# Surrogate-model predictions for possibly hypothetical materials

crystal  method  remark  result
interface of AlAsSb (Sb content 25%) with InGaP (In content 75%), (001) orientation, at the in-plane lattice constant of In₀.₅Al₀.₅As  ML-HSE06+SOC  this method failed a lab check  conduction band discontinuity ΔE_c (positive if higher in In₀.₇₅Ga₀.₂₅P) -0.4 eV
interface of InAlAs (In content 43.75%) with In₀.₅₆₂₅Ga₀.₄₃₇₅As₀.₃₁₂₅P₀.₆₈₇₅, (001) orientation, at the in-plane lattice constant of GaAs  ML-HSE06+SOC  this method failed a lab check  conduction band discontinuity ΔE_c (positive if higher in In₀.₅₆₂₅Ga₀.₄₃₇₅As₀.₃₁₂₅P₀.₆₈₇₅) -0.3 eV
interface of HgZnS (Hg content 56.25%) with In₀.₁₂₅Al₀.₈₇₅As₀.₈₇₅P₀.₁₂₅, (001) orientation, at the in-plane lattice constant of GaAs  ML-HSE06+SOC  this method failed a lab check  conduction band discontinuity ΔE_c (positive if higher in In₀.₁₂₅Al₀.₈₇₅As₀.₈₇₅P₀.₁₂₅) 1.1 eV
interface of InGaSb (In content 50%) with InAlAs (In content 87.5%), (001) orientation, at the in-plane lattice constant of GaSb  ML-HSE06+SOC  this method failed a lab check  conduction band discontinuity ΔE_c (positive if higher in In₀.₈₇₅Al₀.₁₂₅As) -0.6 eV
Al0.375Ga0.625As/GaAs0.6875P0.3125 on In0.5Ga0.5P(001)  ML-HSE06+SOC  this method failed a lab check  conduction band discontinuity ΔE_c (positive if higher in GaAs₀.₆₈₇₅P₀.₃₁₂₅) -0.1 eV
interface of AlAsSb (Sb content 93.75%) with InAlSb (In content 6.25%), (110) orientation, at the in-plane lattice constant of InSb  ML-HSE06+SOC  this method failed a lab check  conduction band discontinuity ΔE_c (positive if higher in In₀.₀₆₂₅Al₀.₉₃₇₅Sb) 0.1 eV
interface of In₀.₅₆₂₅Ga₀.₄₃₇₅As₀.₃₁₂₅Sb₀.₆₈₇₅ with GaAs, (110) orientation, at the in-plane lattice constant of CdS  ML-HSE06+SOC  this method failed a lab check  conduction band discontinuity ΔE_c (positive if higher in GaAs) -0.3 eV
interface of InAlSb (In content 50%) with AlGaSb (Al content 50%), (001) orientation, at the in-plane lattice constant of InAs  ML-HSE06+SOC  this method failed a lab check  conduction band discontinuity ΔE_c (positive if higher in Al₀.₅Ga₀.₅Sb) 0.0 eV
interface of ZnSeTe (Te content 6.25%) with GaAsSb (Sb content 6.25%), (001) orientation, at the in-plane lattice constant of GaAs  ML-HSE06+SOC  this method failed a lab check  conduction band discontinuity ΔE_c (positive if higher in GaAs₀.₉₃₇₅Sb₀.₀₆₂₅) -0.2 eV
interface of AlGaSb (Al content 68.75%) with In₀.₉₃₇₅Ga₀.₀₆₂₅As₀.₃₁₂₅P₀.₆₈₇₅, (001) orientation, at the in-plane lattice constant of InAs  ML-HSE06+SOC  this method failed a lab check  conduction band discontinuity ΔE_c (positive if higher in In₀.₉₃₇₅Ga₀.₀₆₂₅As₀.₃₁₂₅P₀.₆₈₇₅) -1.1 eV
interface of MgSTe (Te content 50%) with AlGaSb (Al content 37.5%), (110) orientation, at the in-plane lattice constant of AlSb  ML-HSE06+SOC  this method failed a lab check  conduction band discontinuity ΔE_c (positive if higher in Al₀.₃₇₅Ga₀.₆₂₅Sb) -0.1 eV
interface of In₀.₁₂₅Ga₀.₈₇₅As₀.₁₂₅Sb₀.₈₇₅ with In₀.₂₅Al₀.₄₃₇₅Ga₀.₃₁₂₅Sb, (001) orientation, at the in-plane lattice constant of GaSb  ML-HSE06+SOC  this method failed a lab check  conduction band discontinuity ΔE_c (positive if higher in In₀.₂₅Al₀.₄₃₇₅Ga₀.₃₁₂₅Sb) 0.6 eV
interface of InAlP (In content 68.75%) with In₀.₈₁₂₅Ga₀.₁₈₇₅As₀.₈₇₅P₀.₁₂₅, (001) orientation, at the in-plane lattice constant of InP  ML-HSE06+SOC  this method failed a lab check  conduction band discontinuity ΔE_c (positive if higher in In₀.₈₁₂₅Ga₀.₁₈₇₅As₀.₈₇₅P₀.₁₂₅) -0.8 eV
interface of Hg₀.₀₆₂₅Zn₀.₉₃₇₅S₀.₅Te₀.₅ with AlP, (001) orientation, at the in-plane lattice constant of GaAs  ML-HSE06+SOC  this method failed a lab check  conduction band discontinuity ΔE_c (positive if higher in AlP) -0.5 eV
In0.5Ga0.5Sb/In0.875Al0.125Sb on InAs(001)  ML-HSE06+SOC  this method failed a lab check  conduction band discontinuity ΔE_c (positive if higher in In₀.₈₇₅Al₀.₁₂₅Sb) 0.1 eV
interface of InGaN (In content 31.25%) with AlGaN (Al content 68.75%), (10−10) orientation, at the in-plane lattice constant of ZnO  ML-HSE06+SOC  this method failed a lab check  conduction band discontinuity ΔE_c (positive if higher in Al₀.₆₈₇₅Ga₀.₃₁₂₅N) 1.4 eV
interface of InAsP (P content 37.5%) with InAlAs (In content 43.75%), (110) orientation, at the in-plane lattice constant of GaAs  ML-HSE06+SOC  this method failed a lab check  conduction band discontinuity ΔE_c (positive if higher in In₀.₄₃₇₅Al₀.₅₆₂₅As) 0.5 eV
interface of Ge with InAlP (In content 25%), (110) orientation, at the in-plane lattice constant of AlAs  ML-HSE06+SOC  this method failed a lab check  conduction band discontinuity ΔE_c (positive if higher in In₀.₂₅Al₀.₇₅P) 0.0 eV
interface of In₀.₈₇₅Ga₀.₁₂₅As₀.₁₂₅P₀.₈₇₅ with GaAs, (001) orientation, at the in-plane lattice constant of InP₀.₈₇₅Sb₀.₁₂₅  ML-HSE06+SOC  this method failed a lab check  conduction band discontinuity ΔE_c (positive if higher in GaAs) -0.1 eV
interface of In₀.₅Ga₀.₅As₀.₅P₀.₅ with Al₀.₉₃₇₅Ga₀.₀₆₂₅As₀.₉₃₇₅P₀.₀₆₂₅, (001) orientation, at the in-plane lattice constant of GaAs  ML-HSE06+SOC  this method failed a lab check  conduction band discontinuity ΔE_c (positive if higher in Al₀.₉₃₇₅Ga₀.₀₆₂₅As₀.₉₃₇₅P₀.₀₆₂₅) 0.2 eV
interface of In₀.₆₈₇₅Al₀.₃₁₂₅As₀.₃₇₅P₀.₆₂₅ with AlSb, (001) orientation, at the in-plane lattice constant of In₀.₃₇₅Al₀.₆₂₅As  ML-HSE06+SOC  this method failed a lab check  conduction band discontinuity ΔE_c (positive if higher in AlSb) 0.2 eV
interface of In₀.₉₃₇₅Al₀.₀₆₂₅As₀.₈₇₅Sb₀.₁₂₅ with In₀.₂₅Al₀.₇₅As₀.₅₆₂₅Sb₀.₄₃₇₅, (001) orientation, at the in-plane lattice constant of InAs  ML-HSE06+SOC  this method failed a lab check  conduction band discontinuity ΔE_c (positive if higher in In₀.₂₅Al₀.₇₅As₀.₅₆₂₅Sb₀.₄₃₇₅) 1.1 eV
interface of AlAsSb (Sb content 87.5%) with In₀.₂₅Al₀.₃₁₂₅Ga₀.₄₃₇₅Sb, (001) orientation, at the in-plane lattice constant of In₀.₁₅Ga₀.₈₅As  ML-HSE06+SOC  this method failed a lab check  conduction band discontinuity ΔE_c (positive if higher in In₀.₂₅Al₀.₃₁₂₅Ga₀.₄₃₇₅Sb) 0.1 eV
InP/GaAs0.5Sb0.5 on InAs(001)  ML-HSE06+SOC  this method failed a lab check  conduction band discontinuity ΔE_c (positive if higher in GaAs₀.₅Sb₀.₅) 0.0 eV